compound & functional & remark & n-type Schottky barrier [eV] \\
\hline
Si (110) with a ScRh overlayer & ML-r2SCAN with HSE06 band edges & this method failed a lab check & 0.36 \\
AlN (0001̄) with a ScGa₃ overlayer & ML-r2SCAN with HSE06 band edges & this method failed a lab check & 2.22 \\
InAlAs₂ (001) with a Pt₂Sn₃ overlayer & ML-r2SCAN with HSE06 band edges & this method failed a lab check & 0.65 \\
Ca5Au3 on GaN(0001) & ML-r2SCAN with HSE06 band edges & this method failed a lab check & 0.92 \\
V3Pt on O-terminated diamond(111) & ML-r2SCAN with HSE06 band edges & this method failed a lab check & 3.01 \\
Si (100) with a ScAl₃ overlayer, with segregated Zn & ML-r2SCAN with HSE06 band edges & this method failed a lab check & 0.28 \\
β-Ga₂O₃ (010) with a Sn₄As₃ overlayer & ML-r2SCAN with HSE06 band edges & this method failed a lab check & 0.73 \\
GaN (101̄0) with a Nb₃Ge overlayer & ML-r2SCAN with HSE06 band edges & this method failed a lab check & 0.90 \\
3C-SiC (110) with a ScSe overlayer & ML-r2SCAN with HSE06 band edges & this method failed a lab check & 0.77 \\
LaGe on AlGaSb2(001) & ML-r2SCAN with HSE06 band edges & this method failed a lab check & 0.16 \\
Ge (110) with a ScIn₃ overlayer & ML-r2SCAN with HSE06 band edges & this method failed a lab check & 0.45 \\
AlN (101̄0) with a La₂Sb overlayer & ML-r2SCAN with HSE06 band edges & this method failed a lab check & 2.31 \\
Si (100) with an IrSn overlayer & ML-r2SCAN with HSE06 band edges & this method failed a lab check & 0.65 \\
Ga₂AsSb (001) with a NbPtSi overlayer & ML-r2SCAN with HSE06 band edges & this method failed a lab check & 0.17 \\
4H-SiC (0001̄) with a Mg overlayer & ML-r2SCAN with HSE06 band edges & this method failed a lab check & 1.36 \\
BP (110) with a CoSn₂ overlayer & ML-r2SCAN with HSE06 band edges & this method failed a lab check & 1.34 \\
Si (111) with a V₃Sb overlayer & ML-r2SCAN with HSE06 band edges & this method failed a lab check & 0.37 \\
H-terminated diamond (100) with a RhSn₂ overlayer & ML-r2SCAN with HSE06 band edges & this method failed a lab check & 4.91 \\
ZnTe (001) with an YGa overlayer & ML-r2SCAN with HSE06 band edges & this method failed a lab check & 0.90 \\
3C-SiC (100) with an YAg overlayer & ML-r2SCAN with HSE06 band edges & this method failed a lab check & 0.40 \\
ScIr on GaN(10-10) & ML-r2SCAN with HSE06 band edges & this method failed a lab check & 0.65 \\
AlN (101̄0) with a PdGa overlayer & ML-r2SCAN with HSE06 band edges & this method failed a lab check & 2.95 \\
CdZnTe₂ (001) with a ZrC overlayer & ML-r2SCAN with HSE06 band edges & this method failed a lab check & 0.53 \\
GaAs (100) with a ScZn₁₂ overlayer & ML-r2SCAN with HSE06 band edges & this method failed a lab check & 0.43 \\
4H-SiC (0001) with a Ca₅Au₃ overlayer & ML-r2SCAN with HSE06 band edges & this method failed a lab check & 1.22 \\
H-terminated diamond (111) with a LaSe overlayer & ML-r2SCAN with HSE06 band edges & this method failed a lab check & 3.99 \\
β-Ga₂O₃ (100) with a VP₄ overlayer & ML-r2SCAN with HSE06 band edges & this method failed a lab check & 0.93 \\
GaN (0001) with a Nb₃Te overlayer & ML-r2SCAN with HSE06 band edges & this method failed a lab check & 0.64 \\
N-terminated diamond (100) with a TiP overlayer & ML-r2SCAN with HSE06 band edges & this method failed a lab check & 3.31 \\
ZnO (101̄0) with a Ca₂N overlayer & ML-r2SCAN with HSE06 band edges & this method failed a lab check & -0.12 \\
HfGa3 on Ge(110) & ML-r2SCAN with HSE06 band edges & this method failed a lab check & 0.52 \\
Ge (100) with an YNi₃ overlayer & ML-r2SCAN with HSE06 band edges & this method failed a lab check & 0.29 \\